Y2CaO2 [I4/mmm], (101) surface
functional: ML-r²SCAN
surface energy σ: 0.75 J m⁻²

Sc(SeH)Se [Pmn21]
functional: ML-r2SCAN and r2SCAN+rVV10
static dielectric constant κ: 13.9

Al2Ge2O7 [C2/c], interstitial Ni
functional: an ML model of the study of a defect (r2SCAN, against HSE06's band edges)
remark: further charges may be stable
defect formation energy E_f (E_F at midgap, most favorable chemical potentials): 1.34 eV

Mg2In2O5 [Pbam], native indium interstitial
functional: ML-r2SCAN with HSE06 band edges
remark: further charges may be stable
(+1/0) CTL above the VBM: 3.36 eV

La2WO6 [C2/c]
functional: ML-r2SCAN+U
predicted band gap: 3.42 eV

non-crystalline Se-Ge-Bi-P (23 at.% Ge, 22 at.% Bi and 12 at.% P, balance Se)
functional: ML-r2SCAN+rVV10
remark: a learned potential made the glass
mass density ρ_m: 5.27 g/cc

non-crystalline aluminum magnesium lanthanum oxide (Al0.49Mg0.41La0.1O1.295)
functional: ML-r²SCAN
remark: a learned potential made the glass
predicted electronic band gap taking tail states into account: 3.82 eV

Mn4In3Ni8PdPt4 [P21/m]
functional: ML-r²SCAN
predicted band gap: 0.00 eV

MnBiAsO5 [C2/c], (13-1) surface
functional: ML-r²SCAN
surface energy σ: 0.53 J m⁻²

Mg in the Cu matrix (T = 850 K)
functional: ML-r²SCAN
segregation free energy at grain boundaries (ΔF_seg): -0.44 eV

non-crystalline Te-Se-Ge-Ag (21 at.% Se, 19 at.% Ge and 7 at.% Ag, balance Te)
functional: ML-r2SCAN+rVV10
remark: a learned potential made the glass
mass density ρ_m: 5.50 g/cc

IrO2 on ZnO(0001)
functional: ML-r²SCAN
interfacial energy: 1.17 J m⁻²